Estimated by a model fitted to DFT

According to ML-HSE06, a single Re atom replacing Zr directly beside K at an interstitial site in Hf0.5Zr0.5O2 in hafnia's polar orthorhombic form, with Hf and Zr in alternate (001) planes has a binding energy (positive if they attract) (Re_Zr(0) + K_i(+1) → Re_Zr–K_i(+1)) of 0.2 eV.